| crystal | symmetry | system | functional | remark | result |
|---|---|---|---|---|---|
| amorphous Co37Ta28W17Zr18 | - | - | ML-r2SCAN | a learned potential made the glass | mass per unit volume 12.72 g/cm³ |
| barium calcium iron fluoride BaCaFeF7 | #13 | (111) surface plane, from the bulk band edges | ML-r2SCAN+U | - | ionization potential 8.34 eV |
| AgAsS2 | #15 | - | ML-r2SCAN | without LO-TO splitting | highest optical phonon frequency at Γ 372 cm-1 |
| P63/mmc MoSe2(0001) on C2/m As2Te3(001) | - | - | ML-r2SCAN+rVV10 with HSE06 band edges | - | valence band offset Ev(MoSe2) − Ev(As2Te3) -0.47 eV |
| MnS2 (manganese disulfide) | #109 | - | ML-HSE06 | without LO-TO splitting | highest optical phonon frequency at Γ 415 cm-1 |
| AuGa2 on ZnO(000-1) | - | - | ML-r2SCAN with HSE06 band edges | this method failed a lab check | n-type SBH 0.01 eV |
| W host with Hg solute at T = 700 K | - | - | ML-r2SCAN | - | grain boundary segregation free energy -1.75 eV |
| melt-quenched amorphous Ge–Sb–Te (19 at.% Ge, 39 at.% Sb and 42 at.% Te) | - | - | ML-r2SCAN+rVV10 | a learned potential made the glass | mass per unit volume 5.81 g/cm³ |
| ZrO2/crystalline HfZrN2 interface | - | - | ML-r2SCAN | a learned potential made the glass | work of adhesion Wad for rigid separation 2.41 J/m² |
| C4H6N2OS | #19 | - | ML-r2SCAN+rVV10 | - | incompressibility 14.1 GPa |
| a-Hf–Ta (86 at.% Hf and 14 at.% Ta, 2.543 g/cc) | - | - | ML-r2SCAN | a learned potential made the glass | static dielectric constant 17.1 |
| As16Hg8SiSn7 | #82 | - | ML-HSEsol | - | ΔHf -0.04 eV per atom |
| (10-14) KN8Sc4Si3 surface | #166 | - | ML-r2SCAN | - | γ_surf 1.13 J/m² |
| melt-quenched amorphous P-W-O-N (cation ratio P:W = 61:39, N/(N+O) = 0.5) | - | - | ML-r2SCAN+rVV10 | a learned potential made the glass | mass per unit volume 5.27 g/cm³ |
| Cl2Ge10H9LiN3 | #5 | - | ML-r2SCAN+rVV10 | without LO-TO splitting | highest optical phonon frequency at Γ 3010 cm-1 |
| Zn35MnO36 | P3m1 | Zn vacancy | ML-HSE06 | further charges may be stable | (+/0) charge transition level above the VBM 0.16 eV |
| melt-quenched amorphous Sc-Si-La-O-N (cation ratio Sc:Si:La = 46:33:21, N/(N+O) = 0.24) | - | - | ML-r2SCAN | a learned potential made the glass | estimated energy gap including band tails 3.18 eV |
| GaP/Si0.25Ge0.75 on Si0.93Ge0.07(110) | - | - | ML-HSE06 with spin–orbit coupling | this method failed a lab check | valence band offset Ev(GaP) − Ev(Si0.25Ge0.75) -0.98 eV |
| W2Zn2Ga intermetallic | #139 | - | ML-r2SCAN | - | incompressibility 173 GPa |
| B2FeLiO5 | #2 | - | ML-HSE06+D3 | - | estimated band gap 3.85 eV |
| Mn3Cr4Te4RhN12 | R-3m | - | ML-r2SCAN+rVV10 | - | ΔHf -0.26 eV per atom |
| film of Ti0.8Ga0.2O1.9 on Ge | - | - | ML-r2SCAN with hybrid band edges | a learned potential made the glass; this method failed a lab check | electron tunneling barrier 1.20 eV |
| LaCr2B6 | Immm | (010) surface | ML-r2SCAN | - | E_vac − EF 3.18 eV |
| strontium nickel fluoride SrNiF6 | #166 | substitutional O on the F site | ML-r2SCAN with HSE06 band edges | further charges may be stable | (+/0) charge transition level above the VBM 1.12 eV |
| (101) B2CaO16S4 surface | #15 | from the bulk band edges | ML-r2SCAN | - | ionization potential 9.25 eV |
| stack of two VOBr2 monolayers | - | - | ML-r2SCAN+rVV10 | this method failed a lab check | work of separation 0.235 J/m² |
| In0.4375Al0.5625Sb/In0.0625Al0.9375As0.25Sb0.75 on InP(110) | - | - | ML-HSE06 with spin–orbit coupling | this method failed a lab check | valence band offset Ev(In0.4375Al0.5625Sb) − Ev(In0.0625Al0.9375As0.25Sb0.75) 0.52 eV |
| cubic LaMg2(111)/SnSe(100) (Pnma) stack | - | - | ML-r2SCAN+rVV10 with HSE06 band edges | this method failed a lab check | n-type SBH 0.05 eV |
| BaYCuS3 | P21/m | - | ML-r2SCAN+rVV10 | - | valence-band hole effective mass 1.35 m_e |
| Ni2B on GaSb(001) | - | - | ML-r2SCAN | - | interfacial energy per unit area (γ_int) 1.06 J/m² |
| Sc5MoN6 | C2/m | - | ML-r2SCAN | - | ΔHf -1.93 eV per atom |
| cubic Fe(110)/orthorhombic YF3(010) stack | - | - | ML-r2SCAN+rVV10 with HSE06 band edges | this method failed a lab check | n-type SBH 3.50 eV |